ML-r2SCAN+rVV10 predicts that the (010) surface of GeSiO3 in P2/c has an E_vac − E_VBM of 6.24 eV. ML-r2SCAN predicts that the (010) surface of Ta3Ir2CuInSb2 in Imm2 has an E_vac − E_VBM of 4.37 eV. ML-r2SCAN predicts that the hexagonal Si₃As₂O₉ (101̄0) surface in P6₃/m has an E_vac − E_VBM of 7.20 eV. ML-r2SCAN+rVV10 gives the (100) surface of CaZnTi2O6 in P42mc an E_vac − E_VBM of 6.76 eV. ML-r2SCAN predicts that the monoclinic Ti₂VO₅ (010) surface in Cc has an E_vac − E_VBM of 4.10 eV. ML-r2SCAN gives the (100) surface of PbB2Se4 in P21/c an E_vac − E_VBM of 5.22 eV. ML-r2SCAN gives the cubic BaCaYSbO₆ (111) surface in F4̄3m an E_vac − E_VBM of 3.67 eV. ML-r2SCAN gives the triclinic Cu₂Sn₃Ga₂Se₂Cl₆ (101̄) surface in P1̄ an E_vac − E_VBM of 5.38 eV. ML-r2SCAN+rVV10 gives the hexagonal TlYO₃ (112̄0) surface in P6₃cm an E_vac − E_VBM of 5.91 eV. ML-r2SCAN gives the orthorhombic YTaOBr₂ (100) surface in Fmmm an E_vac − E_VBM of 4.29 eV. ML-r2SCAN+rVV10 gives the monoclinic Ba₂Sb₂Po₂Te₃ (201̄) surface in C2/m an E_vac − E_VBM of 4.62 eV. ML-r2SCAN gives the C54 RuAl₂ (001) surface an E_vac − E_VBM of 4.50 eV. ML-r2SCAN gives the orthorhombic BiYO₃ (110) surface in Cmc2₁ an E_vac − E_VBM of 5.11 eV. ML-r2SCAN gives the orthorhombic BaLaInO₄ (010) surface in Pca2₁ an E_vac − E_VBM of 4.54 eV. ML-r2SCAN+rVV10 predicts that the orthorhombic CdBeTe₂ (010) surface in Pna2₁ has an E_vac − E_VBM of 5.57 eV. ML-r2SCAN+rVV10 predicts that the monoclinic SrBAsH₆ (111̄) surface in P2₁ has an E_vac − E_VBM of 5.56 eV. ML-r2SCAN+U gives the hexagonal CuGaO₂ (101̄0) surface in P6₃/mmc an E_vac − E_VBM of 5.21 eV. ML-r2SCAN gives the (01-12) surface of CaSc2TiN4 in R-3m an E_vac − E_VBM of 3.45 eV. ML-r2SCAN gives the monoclinic KTl₂F₈ (110) surface in C2/m an E_vac − E_VBM of 9.12 eV. ML-r2SCAN+rVV10 predicts that the monoclinic Na₂Ga₆Cu₆Te₉SO₃ (101) surface in C2 has an E_vac − E_VBM of 4.84 eV. ML-r2SCAN gives the orthorhombic MgZnCo₃Te₆S₁₁ (203) surface in Pnma an E_vac − E_VBM of 5.19 eV. ML-r2SCAN+U predicts that the orthorhombic K₇Cu₆O₁₃ (010) surface in Cmcm has an E_vac − E_VBM of 4.29 eV. ML-r2SCAN predicts that the rhombohedral Cs₃SbF₆ (101̄4) surface in R3 has an E_vac − E_VBM of 5.23 eV. ML-r2SCAN predicts that the (410) surface of Cs2BeH4 in Pnma has an E_vac − E_VBM of 4.57 eV. ML-r2SCAN predicts that the tetragonal CaZn₃S₄ (201) surface in P4̄2₁m has an E_vac − E_VBM of 5.76 eV. ML-r2SCAN+rVV10 predicts that the (100) surface of K4VS4 in P42/nmc has an E_vac − E_VBM of 2.59 eV. ML-r2SCAN gives the monoclinic Ca₃Si₂As₄ (010) surface in C2/c an E_vac − E_VBM of 4.33 eV. ML-r2SCAN predicts that the rhombohedral Li₂RuNbO₆ (112̄6) surface in R3̄ has an E_vac − E_VBM of 5.92 eV. ML-r2SCAN+rVV10 predicts that the cubic AlSb (110) surface has an E_vac − E_VBM of 5.10 eV. ML-r2SCAN gives the monoclinic LiSi₂BO₆ (201̄) surface in C2 an E_vac − E_VBM of 7.35 eV. ML-r2SCAN predicts that the rhombohedral AgIn₅Ti₂(BO₃)₈ (0001) surface in R3̄ has an E_vac − E_VBM of 5.62 eV. ML-r2SCAN+rVV10 gives the (011) surface of Sn(TeO3)2 in P21/c an E_vac − E_VBM of 6.64 eV.